Rough figures, taken from calculations and perturbed at random.

The approximate r2SCAN number for the lowest energy found relative to the nearest pair (charge 0, 4.34 Å apart) of the silicon–nitrogen complex (Si_Al–N_O) in rhombohedral perovskite AlLaO₃ is 0.6 eV.
Result for scandium sitting on aluminum or gallium sites where the Al₀.₅Ga₀.₅As layer meets the underlying GaAs(001) (1.56×10¹⁴ per cm²), approximate r2SCAN level, shift of the band offsets (Al0.5Ga0.5As less GaAs): about 0.01 eV.
Evaluating the binding energy (positive if they attract) (between neutral defects) for the beryllium–lithium complex (Beᵢ–Li_Ga) in wurtzite GaN (P6₃mc) (remark: Li_Ga–Be_i(0) can rearrange into a lower defect; Li_Ga–Be_i(0) is lower with its parts further apart; Li_Ga–Be_i can rearrange into a lower defect) with approximate HSE06 gives 8.47 eV.
The entry for substitutional S on Ge or Si sites at the Si₀.₇₅Ge₀.₂₅/Si(110) interface (0.6×10¹⁴ per cm²) (remark: the alloy is an ordered stand-in) records the approximate r2SCAN segregation energy (from the interior of Si0.75Ge0.25) as about 0.13 eV.
Evaluating the binding energy (positive if they attract) (Mg_Hf(-2) + N_O(+5) → Mg_Hf–N_O(+3)) for the nitrogen–magnesium complex (N_O–Mg_Hf) in monoclinic ordered Hf₀.₅Zr₀.₅O₂ (Pc, an ordered alloy) (remark: the host may rearrange around N_O(+5); N_O(+5) may not be converged) with approximate r2SCAN gives 3.66 eV.
With approximate HSE06 + SOC, the electron barrier from the first layer into the second for InP/InAs₁₋ₓPₓ (x = 0.3125) on AlP₀.₃₁₂₅Sb₀.₆₈₇₅(001) is about -0.13 eV.
The approximate HSE06 number for the transition level below conduction band (0/-1) of aluminum on the silicon site (Al_Si) in 3C-CSi (remark: Al_Si(0) may not be converged) is 2.6 eV.
Our approximate HSE06 estimate of the segregation energy (from the interior of Si0.25Ge0.75) for interstitial Cl at the Ge/Si₀.₂₅Ge₀.₇₅(001) interface (1.59×10¹⁴ per cm²) (remark: another sort of site lies lower; the alloy is an ordered stand-in) is about -0.05 eV.
In the approximate r2SCAN+rVV10 with HSE06 band edges description of a PtSe₂/TiNBr heterobilayer (remark: this method failed a lab check: barrier for holes), the hole barrier from the lower sheet into the upper is -1.23 eV.
Estimated energy relative to the main interface site (in place of Si, in the sixth atomic layer of Si0.75Ge0.25) for Al substituting for Ge or Si at the Si/Si₀.₇₅Ge₀.₂₅(001) interface (1.66×10¹⁴ per cm²) (remark: the alloy is an ordered stand-in) (approximate r2SCAN): about 0.0 eV.
In this work, the metastable transition level below conduction band (+1/0) for the oxygen–tin complex (Oᵢ–Sn_Ga) in monoclinic GaInO₄Zn (P2/m, an ordered alloy) (remark: Sn_Ga–O_i(+1) is lower with its parts further apart) at the approximate HSE06 level is 1.15 eV.
Using approximate r2SCAN, we find that the migration barrier (in all three dimensions) for F migration by the vacancy mechanism in Sc2O3 (Ia-3, bixbyite, on O's site, paired with a vacancy of O, charge +1) (remark: At the highest saddle the closed shell isn't the lowest electronic state) is 3.08 eV.
